Properties predicted by machine learning for known or invented materials.

When a neutral Ni vacancy defect (VNi) in NiCu (P4/mmm, no. 123) (nickel-rich environment) is calculated with ML-r2SCAN, the formation energy is 1.15 eV.
When Hf5Ge2Si3O20 (I4_1/amd, no. 141) is calculated with ML-G0W0 with spin-orbit coupling, the predicted band gap is 7.47 eV.
We ran ML-HSE06 + SOC on the HgxCd1−xTe (x = 0.625)/CdS0.1875Se0.125Te0.6875 heterojunction, strained to CdTe (001) (remark: this method failed a lab check) and found that its electron barrier from the first layer into the second is 0.49 eV.
We ran ML-r²SCAN+rVV10 on tetragonal Ti4O5(001) deposited on orthorhombic GeAsSe(001) (remark: this method failed a lab check) and found that its work of separation is 1.12 J/m².
We ran ML-r²SCAN+rVV10 on rhombohedral Sr3V2O8(0001) deposited on tetragonal La2Pd2O5(110) (remark: this method failed a lab check) and found that its work of separation is 1.51 J/m².
We ran ML-r²SCAN+rVV10 on cubic Au(111) deposited on rhombohedral MgPdF6(0001) (remark: this method failed a lab check) and found that its work of separation is 0.88 J/m².
We ran ML-r2SCAN on a neutral N vacancy defect (VN) in Zr2(CN2)N2 (P-3m1, no. 164) (nitrogen-rich environment) and found that its formation energy is 3.13 eV.
When O at the P position (OP) in CdInPSe (R3m, no. 160) is calculated with ML-HSE06 (remark: further charges may be stable), the transition level above valence band (+1/0) is 1.33 eV.
We ran ML-r²SCAN+U+rVV10 on Ni7GeO16 (P-3m1) and found that its bulk modulus is 84 GPa.
We ran ML-r2SCAN on CaZnGa4 (Cmcm, no. 63) and found that its shear modulus is 27.6 GPa.
When Mg on Tb's site in TbYAg2Se4 (Cmm2) is calculated with ML-r²SCAN with HSE06 band edges (remark: further charges may be stable; 4f levels left out), the transition level above valence band (0/-1) is 0.01 eV.
When Zr4YC2S (P-6m2, no. 187) is calculated with ML-r2SCAN, the shear modulus is 74 GPa.
When Eu at the La position (EuLa) in BaLa2O4 (Fd-3m, no. 227) is calculated with ML-HSE06 (remark: further charges may be stable), the transition level above valence band (0/-1) is 3.54 eV.
We ran ML-r²SCAN+rVV10 on CuSO3·5H2O (P1, no. 1) and found that its formation energy is -1.08 eV/atom.
We ran ML-r2SCAN on the Rb4IrO5(112) surface (I4, no. 79) (from the bulk band edges) and found that its ionization potential is 3.07 eV.
We ran ML-r2SCAN on Sr2CeMg3Zn2Ni (Cm) and found that its plasma frequency is 2.45 eV.
When amorphous Ge6S30Sb25Se39 is calculated with ML-r2SCAN (remark: a learned potential made the glass), the static dielectric constant is 16.5.
We ran ML-r2SCAN on MgCd2P2 (C2, no. 5) (remark: without LO-TO splitting) and found that its highest zone-center phonon is 339 cm-1.
We ran ML-r²SCAN+rVV10 on Ga2Ge2S7 (Imm2, no. 44) and found that its shear modulus is 20.8 GPa.
When RbMgAlS3 (P-1, no. 2) is calculated with ML-r²SCANh (remark: without LO-TO splitting), the highest zone-center phonon is 521 cm-1.
When the InxGa1−xAs (x = 0.5)/Hg0.375Cd0.5625Mg0.0625S0.375Se0.375Te0.25 heterojunction, strained to InP (001) is calculated with ML-HSE06 + SOC (remark: this method failed a lab check), the electron barrier from the first layer into the second is -0.23 eV.
We ran ML-HSE06 on AgScHfS4 (Imma, no. 74) and found that its formation energy is -1.59 eV/atom.
When Ag2CdSiSeS3 (Cm, no. 8) is calculated with ML-r2SCAN, the static dielectric constant is 9.4.
When the Ti8O15(1-10) surface (P1, no. 1) is calculated with ML-r2SCAN, the ionization potential is 4.29 eV.
We ran ML-r2SCAN on Mg5Cd15Te16Se4 (I-4, no. 82) (temperature: 300) and found that its mean lattice thermal conductivity with one isotope of each element at 300 K by the Boltzmann equation in r2SCAN is 3.00 W/(m K).
We ran ML-r2SCAN on Na3LiZn4Al2(PO4)6 (P222_1, no. 17) and found that its static dielectric constant is 7.3.
When Zn in Ag at 600 K is calculated with ML-r2SCAN, the free energy of segregation to grain boundaries is -0.14 eV.
We ran ML-r²SCAN+U on the Sr2YCo2GaO7(011) surface (Ima2, no. 46) and found that its ionization potential is 3.90 eV.
When Sc7In4Ga5Rh (Pbam, no. 55) is calculated with ML-r2SCAN, the formation energy is -0.66 eV/atom.
We ran an ML model of a dielectric-dependent hybrid + SOC on the β-AlxIn1−xGaO3 (x = 0.5)/β-Al0.25In0.25Ga1.5O3 heterojunction, strained to β-Al0.5Ga1.5O3 (010) (remark: this method failed a lab check) and found that its electron barrier from the first layer into the second is 0.13 eV.
When amorphous Mg0.71Si0.29O1.29 is calculated with ML-r²SCAN+rVV10 (remark: a learned potential made the glass), the density is 2.90 g/cm³.
We ran ML-r2SCAN on ZrPd15Sn4 (P4/mmm) and found that its plasma frequency is 2.20 eV.